Estimates only: a machine-learned model predicted what each named method would give, and no value below is a calculation or measurement. Some random noise has been added.

Modelling B at a site normally held by Si at the interface of SiGe (001) with an overlayer of a-Nb$_{0.9}$Ti$_{0.1}$O$_{2.45}$ (remark: an idealized interface; a learned potential made the glass) with surrogate DFT-r2SCAN, one finds that the segregation energy (best interface site versus semiconductor bulk, negative values favour pile-up) is -0.54 eV.
For the interface segregation energy (referenced to the dopant inside the semiconductor, negative if the best interface site attracts it) for the As-on-Ge substitution where Hf$_{3}$Ge$_{2}$ meets Ge (110) (remark: an idealized interface), the surrogate DFT-r2SCAN value is -1.1 eV.
Surrogate DFT-r2SCAN | a single F interstitial at the PdSi/SiGe (110) interface (remark: an idealized interface) | segregation energy (negative when the best interface site is more stable than a site inside the semiconductor) | -1.54 eV
For the best-site segregation energy (interface minus semiconductor interior) for a single As atom replacing Si located at the Si (110)/Mg (hcp) boundary (remark: an idealized interface), the surrogate DFT-r2SCAN value is about -1.3 eV.
Estimated segregation energy (best interface site versus semiconductor bulk, negative values favour pile-up) for HfZn$_{2}$ on Si (001) with N occupying one Si site at the interface (remark: an idealized interface) (surrogate DFT-r2SCAN): about -2.63 eV.
The surrogate r²SCAN+rVV10 number for the work of separation of Sn (100) on ZnWO$_{4}$ (010) with 1.2e15 O atoms per square centimetre where the two meet (remark: this method failed a lab check: a work of adhesion's change between two substrates) is 0.3 J/m^2.
According to surrogate r²SCAN+rVV10, the relaxed work of separation for Ru (0001) on MoN (10$\bar{1}$0) with S at an areal density of 7.2 nm^-2 between them (remark: this method has passed no lab check, and failed one on pairs that react) equals 0.7 J/m^2.
In the surrogate r²SCAN+rVV10 description of a film of Ag (111) on rutile-type TiO$_{2}$ (110) with Cl at an areal density of 3.5 nm^-2 at the interface (remark: this method failed a lab check: a work of adhesion's change between two substrates), the relaxed work of adhesion is 0.58 J/m^2.
Surrogate DFT-HSE06 binding energy of the complex (neutral pair from neutral constituents, energy cost of separating the pair) for the H_i–H_i complex in bixbyite indium oxide: about 1.00 eV.
The entry for Si containing one F atom in an interstitial position attached to the Se2V complex records the surrogate DFT-HSE06 interstitial trapping energy (energy before capture minus energy after, neutral charge states throughout) as about 3.1 eV.
The predicted segregation energy (energy change on moving the dopant from inside the semiconductor to its most stable interface site) for Mg occupying one Ge site placed at the ScIr$_{2}$-on-Ge (111) interface (remark: an idealized interface), using surrogate DFT-r2SCAN, is about -1.2 eV.
With surrogate r²SCAN+rVV10, the impurity-modified work of separation for Rh (001) on β-gallia-type Ga$_{2}$O$_{3}$ (100) with 7.1 atoms of S per square nanometre where the two meet (remark: this method failed a lab check: a work of adhesion's change between two substrates) is about 0.5 J/m^2.
If surrogate DFT-r2SCAN is used for Mo (110) bonded to B-terminated TiB$_{2}$ (0001) with 8.7 atoms/nm² of S in between (remark: not checked against measurements), the resulting work of separation (relaxed, with the impurity staying on whichever surface gives the lower energy) is 0.1 J/m^2.
